Estimated by a model fitted to DFT

When the first-neighbour pair formed by a single Sn atom replacing Hf and N occupying one O site in monoclinic HfO2 is calculated with ML-predicted HSE06, the binding energy (positive if they attract) (N_O(+4) + Sn_Hf(0) → N_O–Sn_Hf(+4)) is 0.36 eV.

We ran ML-predicted HSE06 on the nearest-neighbour configuration of the Cl interstitial and a single P atom replacing Si in 3C-SiC and found that its energy gain upon P_Si(+1) + Cl_i(-1) → P_Si–Cl_i(0) is 0.64 eV.

We ran ML-estimated HSE06 on Cr_i carrying total charge +1 in Al2O3 (R-3c) (corundum) and found that its migration barrier is 3.18 eV.